Learned estimates of DFT results for possibly hypothetical materials:

We ran ML-r2SCAN on the (110) surface of La2ZnTe4 (C2/m) (from the bulk band edges) and found that its valence band maximum below the vacuum level is 5.5 eV.
When GaOBr (Amm2, no. 38) is calculated with ML-r2SCAN and r2SCAN+rVV10, the ε$_∞$ is 3.5.
We ran ML-r2SCAN on the (100) surface plane of CoSb (P2$_1$/c, no. 14) and found that its vacuum work function is 4.7 eV.
We ran ML-r2SCAN on the (10-1) surface of HfSiO4 (P21/c) and found that its valence band maximum below the vacuum level is 7.8 eV.
We ran ML-r2SCAN on NiRuGe (P4/nmm) and found that its shear modulus G is 75 GPa.
When Ta$_3$Ru on amorphous SiO$_2$ is calculated with ML-r2SCAN (remark: a learned potential made the glass; this method failed a lab check), the effective work function of the metal on the dielectric is 4.0 eV.
We ran ML-r2SCAN on non-crystalline 78MgO-17.1B$_2$O$_3$-4.9La$_2$O$_3$ (mol%) (remark: a learned potential made the glass) and found that its static relative permittivity ε$_r$ is 10.
When Y$_{30}$Cu$_2$Si$_{32}$NiSn$_6$ (P$\bar{4}$m2, no. 115) is calculated with ML-r2SCAN, the formation energy is -0.8 eV/atom.
When Na$_3$YI$_6$ (C2/m, no. 12) is calculated with ML-HSE06, the predicted energy band gap is 4.2 eV.
When InGaP$_2$(110) contacted by VH$_2$ is calculated with ML-r2SCAN, the interfacial energy is 1.0 J m⁻².
When the (001) surface of Zn4Sn3Hg2As6Br6 (P-4m2) is calculated with ML-r2SCAN+rVV10, the valence band maximum below the vacuum level is 6.1 eV.
When Tb$_5$P$_4$S (I4/m, no. 87) is calculated with ML-r2SCAN, the bulk resistivity at room temperature is 17 uOhm cm.
When non-crystalline 45.3Y$_2$O$_3$-43.4La$_2$O$_3$-11.3ZrO$_2$ (mol%) is calculated with ML-r2SCAN+rVV10 (remark: a learned potential made the glass), the material density is 5.7 g/cm3.
We ran ML-r2SCAN on the (010) surface plane of Ti$_{15}$MoB$_{16}$ (Cmm2, no. 35) and found that its surface energy γ is 2.3 J m⁻².
We ran ML-HSE06 with spin–orbit coupling on a Si$_{0.5}$Ge$_{0.5}$/In$_{0.0625}$Al$_{0.0625}$Ga$_{0.875}$As heterostructure on Si(001) (remark: this method failed a lab check) and found that its conduction band step from Si$_{0.5}$Ge$_{0.5}$ to In$_{0.0625}$Al$_{0.0625}$Ga$_{0.875}$As is 0.2 eV.
We ran ML-HSE06 on the (10-1) surface of AgHgVO4 (C2) (from the bulk band edges) and found that its valence band maximum below the vacuum level is 7.3 eV.
We ran ML-r2SCAN on the (0001) surface plane of NiGaAl (R$\bar{3}$m, no. 166) and found that its vacuum work function is 4.4 eV.
We ran ML-r2SCAN+rVV10 on the (011) TlCsI₄ surface (P2₁/c, No. 14) and found that its valence band maximum below the vacuum level is 6.4 eV.
When NaAl14Cd7InSe30 (I-4) is calculated with ML-r2SCAN and r2SCAN+rVV10, the static dielectric constant ε$_0$ is 8.
We ran ML-r2SCAN on Ni$_8$AgBC (C2/m, no. 12) and found that its formation energy is 0.0 eV/atom.
We ran ML-r2SCAN+rVV10 on a stack of two MnSe$_2$ monolayers (remark: this method failed a lab check) and found that its reversible work of separation per unit interface area is 0.32 J m⁻².
We ran ML-r2SCAN+rVV10 with HSE06 band edges on a Pb(001)/Sr-terminated orthorhombic perovskite-type SrZrO$_3$(101) stack and found that its barrier height Φ$_{Bn}$ is 2.1 eV.
When titanium diffusion via vacancies in Ti$_4$MnGaAl$_2$ (P4/mmm, no. 123) (path: the easiest) is calculated with ML-r2SCAN on a learned potential's paths, the E$_{mig}$ is 0.9 eV.
We ran ML-r2SCAN+rVV10 on an Ir(111)/tungsten carbide-type MoC(10$\bar{1}$1) stack (remark: this method failed a lab check) and found that its interfacial cleavage energy is 4.6 J m⁻².